InZr in contact with amorphous Al₂O₃, with 4.5 interfacial O atoms per nm²; ML-r2SCAN meta-GGA (remark: a learned potential made the glass); unrelaxed W_sep: 2.55 J/m^2
K2Be8Zn3P8 (Ibca); ML-GW (G0W0@r2SCAN); estimated energy gap: 1.77 eV
H₄₇C₃₆B₁₇ glass (2.288 g/cm3); ML-r2SCAN+rVV10 (remark: a learned potential made the glass); formation energy: 0.24 eV atom⁻¹
Ba4CaTl2Te4S4 (Cm); ML-r2SCAN+rVV10; shear modulus of elasticity: 16.9 GPa
ZnPtFe4O8 (F-43m); ML-r2SCAN+U and HSE06; optical dielectric constant: 6.04
wakefieldite (yttrium vanadate), Pm_Y center, in the growth that favours it most; ML-r2SCAN with HSE06 band edges (remark: further charges may be stable); ΔH_f (E_F = E_VBM + E_g/2): 0.15 eV
Ge₂₆As₂₁Te₂₇Se₂₆ glass (at.%); ML-HSE06 hybrid DFT (remark: a learned potential made the glass); estimated bandgap energy with band tails omitted: 1.60 eV
Si₀.₆₇Ca₀.₃₃O₀.₆₃₆N₀.₆₈₉ glass; ML-r2SCAN+rVV10 (remark: a learned potential made the glass); formation energy: -2.13 eV atom⁻¹
orthorhombic Mo₂C(101)/orthorhombic Si₂N₂O(010) Schottky contact; ML-r2SCAN+rVV10 with HSE06 band edges (remark: this method failed a lab check); Schottky barrier to the conduction band: 3.90 eV
In₅As₃S₃ (Pmm2), As_In center; ML-HSE06 hybrid DFT (remark: further charges may be stable); (1+/0) charge transition level above the VBM: 0.74 eV
TlNbO₃ (thallium metaniobate) (P2₁/c); ML-r2SCAN+U; direction-averaged coefficient of linear thermal expansion (CLTE) at room temperature: 11.3 ppm/°C
SrRh6Ru3P (P-6m2); ML-r2SCAN meta-GGA; ΔE_f: -0.22 eV atom⁻¹
Rb₂NaTlCl₆ (P2₁/c); ML-r2SCAN+rVV10; effective mass of electrons: 0.94 m₀
amorphous Al85Ti12Si3 oxide; ML-r2SCAN+rVV10 (remark: a learned potential made the glass); formation energy: -3.23 eV atom⁻¹
(110) Ti₁₅TaO₃₂ surface (P4̄m2); ML-r2SCAN meta-GGA; γ_surf: 0.96 J/m^2
amorphous Ga0.9Ho0.1O1.5 on InGaAs2; ML-r2SCAN with hybrid band edges (remark: a learned potential made the glass; this method failed a lab check; 4f levels left out); conduction band discontinuity (Ga₀.₉Ho₀.₁O₁.₅ relative to InGaAs₂): 0.92 eV
P213 RuSi(110) on R-3m AgInO2(01-12), fit 2; ML-r2SCAN+rVV10 (remark: this method failed a lab check); interfacial work of separation: 2.09 J/m^2
BaPtGa (P4/nmm); ML-r2SCAN+rVV10; ħω_p: 4.20 eV
In4Sn3O12 (P1), In vacancy, in the growth that favours it most; ML-r2SCAN with HSE06 band edges (remark: further charges may be stable); ΔH_f (E_F = E_VBM + E_g/2): 4.84 eV
LaPtGa₂Si (I4mm); ML-r2SCAN meta-GGA; ΔE_f: -0.91 eV atom⁻¹
Mg₁₄InAs (P6̄m2); ML-r2SCAN meta-GGA; K_0: 43.3 GPa
GaWN3 (P21/m); ML-r2SCAN meta-GGA; shear modulus of elasticity: 46.7 GPa
(101̄1) Bi₂Ge₃Te₆ surface (R3̄m); ML-r2SCAN+rVV10; γ_surf: 0.39 J/m^2
LaAlO₃ (lanthanum aluminium oxide) (R3̄c), Vac_O center; ML-r2SCAN with HSE06 band edges (remark: further charges may be stable); (1+/0) charge transition level above the VBM: 3.93 eV